Neural-network predictions for real and hypothetical materials (not calculations):

Pnma NaMgF3(101) on I-42d CuInTe2(001), fit 2 / ML-r2SCAN+rVV10 with HSE06 band edges / valence offset (film less substrate): -4.64 eV
R-3c Ba3W2O9(01-12) on a F-43m InP(110) substrate / ML-r2SCAN+rVV10 with HSE06 band edges / valence offset (film less substrate): -2.81 eV
P6_3/mmc BN(0001) on an I-42m Cu2CdGeSe4(001) substrate / ML-r2SCAN+rVV10 with HSE06 band edges / valence offset (film less substrate): -1.84 eV
Pnma Ca2GeO4(100) on a Pnma TaVO5(100) substrate / ML-r2SCAN+rVV10 with HSE06 band edges / valence offset (film less substrate): 0.81 eV